Machine-learning estimates, not calculations

cubic SrHg (100)/trigonal SrMg2N2 (10-11) interface / ML-r²SCAN+rVV10 (remark: this method failed a lab check: work of separation) / work of separation 0.83 J/m²